Estimated by a model fitted to DFT

Compound  System  Theory  Binding energy when E_F lies at mid-gap [eV]
monoclinic ZrO2  Sn on the Zr sublattice as a nearest neighbour of the C-on-O substitution  ML-estimated HSE06  1.07